1. YCu2Mn2 (space group I4/mmm): ML-r2SCAN meta-GGA bulk modulus (K) 90 GPa
2. ThCoGa (space group No. 189): ML-r2SCAN meta-GGA bulk modulus (K) 111 GPa